Output of a DFT surrogate for possibly hypothetical materials:

When amorphous La₂O₃/Al₂O₃-doped HfO₂ (9.8 mol% La₂O₃ and 5.8 mol% Al₂O₃) is calculated with ML-r²SCAN with HSE06's shift (remark: a learned potential made the glass; this method failed a lab check), the estimated optical band gap E_g from the Tauc plot is 5.6 eV.

When the Al₀.₃₇₅Ga₀.₆₂₅N/ZnO interface, strained to Al₀.₅₆₂₅Ga₀.₄₃₇₅N (0001) is calculated with ML-HSE06 + SOC (remark: this method failed a lab check), the conduction band offset ΔE_c (positive if lower in Al₀.₃₇₅Ga₀.₆₂₅N) is -0.9 eV.